- yttrium scandium selenide (Y₃ScSe₆) (Pnnm): ML-r2SCAN shifted to the HSE06 gap birefringence at a wavelength of 589 nm 0.145
- radium manganese antimonide (RaMn₂Sb₂) (I4/mmm): ML-r2SCAN+rVV10 shifted to the HSE06 gap birefringence at a wavelength of 589 nm 0.30
- cobalt chromium rhodium oxide (CoCr₃RhO₁₂) (P-1): ML-r2SCAN+U shifted to the HSE06 gap birefringence at a wavelength of 589 nm 0.41
- C₇H₁₁BrO₃Se (Cc): ML-r2SCAN+rVV10 shifted to the HSE06 gap birefringence at a wavelength of 589 nm 0.121
- C8H8HgF6N4Sb (P-1): ML-r2SCAN+rVV10 shifted to the HSE06 gap birefringence at a wavelength of 589 nm 0.38
- Ni3YF9 (Cc): ML-r2SCAN shifted to the HSE06 gap birefringence at a wavelength of 589 nm 0.0208
- Ca6ThZr2N8 (P21): ML-r2SCAN shifted to the HSE06 gap birefringence at a wavelength of 589 nm 0.117
- ZnC6O8N2·2H2O (C2/c): ML-r2SCAN shifted to the HSE06 gap birefringence at a wavelength of 589 nm 0.48
- cesium scandium chloride (CsScCl₆) (P-31c): ML-r2SCAN+rVV10 shifted to the HSE06 gap birefringence at a wavelength of 589 nm 0.179
- barium thallium oxide (Ba₂Tl₂O₅) (C2/c): ML-r2SCAN+U shifted to the HSE06 gap birefringence at a wavelength of 589 nm 0.218
- C₁₆H₁₄ClFO (P2₁): ML-r2SCAN+rVV10 shifted to the HSE06 gap birefringence at a wavelength of 589 nm 0.27
- Cl1 H2 O2 Y1 (P2₁/m): ML-r2SCAN shifted to the HSE06 gap birefringence at a wavelength of 589 nm 0.049
- Gd1 Na1 O12 P4 (P2₁): ML-r2SCAN shifted to the HSE06 gap birefringence at a wavelength of 589 nm 0.0133
- As1 Cu1 La2 S5 (P-1): ML-r2SCAN shifted to the HSE06 gap birefringence at a wavelength of 589 nm 0.246
- Ta(NH3)3F5 (P21/c): ML-r2SCAN+rVV10 shifted to the HSE06 gap birefringence at a wavelength of 589 nm 0.027
- ordered Mg₀.₇₅Cd₀.₂₅S (P-43m): ML-r2SCAN shifted to the HSE06 gap birefringence at a wavelength of 589 nm 0.0059
- F6 Fr1 I1 (R-3): ML-r2SCAN shifted to the HSE06 gap birefringence at a wavelength of 589 nm 0.0082
- indium zirconium telluride (In₂ZrTe₅) (Pnma): ML-r2SCAN shifted to the HSE06 gap birefringence at a wavelength of 589 nm 0.68
- Cl6 Cs1 Mn1 Sb1 (P312): ML-r2SCAN+U+rVV10 shifted to the HSE06 gap birefringence at a wavelength of 589 nm 0.028
- barium zirconium oxide (BaZr₂O₅) (C2/m): ML-r2SCAN shifted to the HSE06 gap birefringence at a wavelength of 589 nm 0.028
- F4 I2 K2 Th1 (C2/m): ML-r2SCAN+U shifted to the HSE06 gap birefringence at a wavelength of 589 nm 0.153
- Ca3As6O6N8 (P-3): ML-r2SCAN shifted to the HSE06 gap birefringence at a wavelength of 589 nm 0.068
- Be3Co2Hg2Po3Br26 (I-4m2): ML-r2SCAN+U+rVV10 shifted to the HSE06 gap birefringence at a wavelength of 589 nm 0.081
- yttrium aluminum selenide (YAlSe₃) (Cm): ML-r2SCAN+rVV10 shifted to the HSE06 gap birefringence at a wavelength of 589 nm 0.128
- F3 Nb1 O1 (Aem2): ML-r2SCAN+rVV10 shifted to the HSE06 gap birefringence at a wavelength of 589 nm 0.30
- Tl2PbMn2O7 (P21): ML-r2SCAN shifted to the HSE06 gap birefringence at a wavelength of 589 nm 0.184
- rubidium calcium protactinium sulfide (Rb₂CaPa₂S₇) (I4/mmm): ML-r2SCAN+rVV10 shifted to the HSE06 gap birefringence at a wavelength of 589 nm 0.070
- cesium potassium magnesium bromide (CsKMgBr₄) (P2₁/m): ML-r2SCAN+rVV10 shifted to the HSE06 gap birefringence at a wavelength of 589 nm 0.0126
- Ag9H9I3 (P-1): ML-r2SCAN+rVV10 shifted to the HSE06 gap birefringence at a wavelength of 589 nm 0.237
- Bi1 Cr1 Cs1 Mo1 O8 (I-4): ML-r2SCAN shifted to the HSE06 gap birefringence at a wavelength of 589 nm 0.093
- sodium cesium cobalt bromide (NaCs₂CoBr₆) (I4/m): ML-r2SCAN+U+rVV10 shifted to the HSE06 gap birefringence at a wavelength of 589 nm 0.177
- potassium cadmium copper selenide (KCdCuSe₂) (P2/c): ML-r2SCAN+rVV10 shifted to the HSE06 gap birefringence at a wavelength of 589 nm 0.124